Surrogate-model predictions

SiC (space group P63mc), O on interstitial sites [+2], 4H
functional: ML-estimated r2SCAN
rate-limiting migration barrier: 2.86 eV